crystal  symmetry  case  method  result
Fm-3m LiI(100) on R-3m RbSmSe2(10-14)  -  -  ML-r2SCAN+rVV10  interfacial dipole energy 0.49 eV
K3BiO4  P2/c  -  ML-r2SCAN  ionic dielectric constant ε_ion 6.7
TiGaCr2  Fm-3m  -  ML-r2SCAN  magnetic moment 0.762 μB per atom
Ca2TeO5  P21/c  -  ML-r2SCAN shifted to the HSE06 gap  Δn at 589 nm 0.033
Y22AgSe5O2  P4/mmm  -  ML-r2SCAN  ν 0.251
Na2MoF6  P-3m1  -  ML-r2SCAN  mean phonon frequency 255 cm^-1
MgAl6Cd3Si3AgSb13  P21/c  -  ML-r2SCAN  cell volume per atom 29.9 Å^3/atom
MgBeH4  Pnma  -  ML-r2SCAN  predicted E_g^SOC 4.86 eV
MgSi9C  R-3m  neutral Mg monovacancy  ML-r2SCAN  vacancy-induced change in total magnetic moment 0.000 Bohr magnetons
PdPtSb2  Fm-3m  -  ML-r2SCAN  DOS(E_F) (with SOC) 0.460 per eV per atom
Cs3PO3S  P21/m  -  ML-r2SCAN  mass density 4.09 g cm⁻³
Si8H5NO2  P-1  -  ML-r2SCAN+rVV10 shifted to the HSE06 gap  E_onset (direct absorption, α = 10/μm) 3.02 eV
Tl2FeCrF6  I4/mmm  -  ML-r2SCAN+U  vibrational contribution to the free energy at 298 K -25 meV atom⁻¹
Sb  R-3m  neutral Sb vacancy, Sb-rich  ML-r2SCAN+rVV10  formation energy before relaxation 1.56 eV
Sr2TiRh2  C2/m  -  ML-r2SCAN  DOS at the Fermi level 0.538 per eV per atom
YPSe4  P-1  -  ML-r2SCAN and r2SCAN+rVV10  birefringence 0.369